Estimates, from a fitted model

# ML-estimated work function [electron volts]; ML-estimated volume per atom [Å³]; ML-estimated thermal conductivity [W/mK]; ML-estimated Debye temperature θ_D [K]
Ge0.15Sn0.85Te: 4.7 31 1.3 187
NbVS<sub>2</sub>Br<sub>6</sub>: 5.3 28 0.74 148
NaK<sub>3</sub>Ge<sub>3</sub>Se<sub>8</sub>: 4.6 29 0.75 168
Nb2Se4O11: 5.9 14.8 2.4 288
Bi<sub>2</sub>NCl<sub>3</sub>: 4.9 24 0.71 165
Dy<sub>0.8</sub>Tb<sub>0.2</sub>: 3.2 31 8.0 172
WC<sub>12</sub>: 4.9 8.3 80 961
Li<sub>2</sub>V<sub>6</sub>H<sub>15</sub>: 3.9 6.8 16 605
InFe: 4.0 17.5 10 284
LiZn<sub>2</sub>: 3.5 15.0 76 334
Sr<sub>3</sub>Mn<sub>2</sub>O<sub>7</sub>: 4.4 12.5 2.4 481
tetragonal ordered Zn<sub>0.5</sub>Cd<sub>0.5</sub>Se<sub>2</sub>C<sub>2</sub>P<sub>2</sub> (I-4): 4.9 23 2.2 172
PPtC<sub>3</sub>Cl<sub>2</sub>F<sub>9</sub>: 5.7 16.9 1.2 155
Ta2SiS4: 4.7 18.3 3.5 337
Cd0.06Cu0.94CON: 5.3 14.2 2.0 214
La0.19Sr0.81B6: 2.7 10.5 16 815